Machine-learning estimates for possibly hypothetical materials.

Si0.68Al0.27Ti0.05O1.865 glass; ML-HSE (remark: a learned potential made the glass); predicted bandgap with tail states 4.80 eV
YCo3 on AlN(000-1); ML-r²SCAN with HSE06 band edges (remark: this method failed a lab check); electron injection barrier 2.33 eV
BiLuO3/KTaO3 interface on YScO3(001); an ML model of a dielectric-dependent hybrid+SOC (remark: this method failed a lab check); hole barrier from BiLuO3 into KTaO3 1.14 eV
amorphous Si39N39P22 oxide; ML-r²SCAN+rVV10 (remark: a learned potential made the glass); formation energy -2.22 eV/atom
Ca2AgPd3 [Pmm2, #25]; ML-r²SCAN; plasma frequency 4.58 eV
KLiPbS2 [C2/m, #12]; ML-r²SCAN+rVV10; predicted band gap E_g 2.10 eV
TlMnVCl6 [C2, #5], (001) surface, from the bulk band edges; ML-r²SCAN+U+rVV10; ionization energy 5.81 eV
AgGa3P2Te2 [P-4m2, #115], neutral Ag vacancy defect (VAg), silver chemical potential at its upper limit; ML-r²SCAN+rVV10; formation energy E_f -0.13 eV
Tl2CePaTe4 [P212121, #19]; ML-r²SCAN+rVV10; hole effective mass m_h* 8.9 m₀
GaSb0.8125As0.1875/In0.125Al0.875As0.5Sb0.5 interface on In0.375Al0.625As(001); ML-HSE06+SOC (remark: this method failed a lab check); electron barrier from GaAs0.1875Sb0.8125 into In0.125Al0.875As0.5Sb0.5 0.06 eV
Ba2CeTa2N6 [I4/mmm, #139], (110) surface; ML-r²SCAN; ionization energy 3.92 eV
K5Cu4P4O4Cl2 [Cmmm, #65]; ML-r²SCAN; predicted band gap E_g 0.00 eV